BaHfWO₆ (#7); ML-r2SCAN and HSE06; (e31,f²/ε)_max: 2.3 GPa
Sr6Ag5Sn (Immm); ML-DFT (r2SCAN); electrical resistivity times electron MFP: 23 ×10⁻¹⁶ Ω m²
CaRhSbO₆ (#149); ML-hybrid DFT (HSE06); estimated Eg^dir: 1.4 eV
Li₂NHSO₃ (#56); ML-DFT (r2SCAN); valence band DOS mass: 9 m0
MgCdSe2 (Cm); ML-r2SCAN+rVV10 and r2SCAN; square of the maximum thickness-mode electromechanical coupling factor: 1.4 %
MgFe₃₀H₆C₄O₃₈ (#2); ML-r2SCAN+U+rVV10; largest spin magnetic moment in an atom-centered sphere: 3.7 μB
La₃GaFe₃ (#44); ML-DFT (r2SCAN); lowest bare plasma energy over all polarisations: 1.5 eV
Sr2AuPt3Al4 (P-4m2); ML-DFT (r2SCAN); lowest Drude plasma frequency: 3.4 eV
ScPdZn (#62), (001) slab; ML-DFT (r2SCAN); directionally averaged tensile surface stress: 1.2 N/m
BaAuO₂ (#51); ML-DFT (r2SCAN); volume-specific absorption cross-section σ_abs/V of a small sphere in H₂O (700–1350 nm): 6.9 μm²/μm³
Mg₃MnSe₄ (#31); ML-r2SCAN+rVV10 shifted to the HSE06 gap; index of refraction along c at a wavelength of 589 nm: 2.2
CrCu₄Sc₅ (#12); ML-DFT (r2SCAN); log-log slope of magnetic moment versus volume: 0.7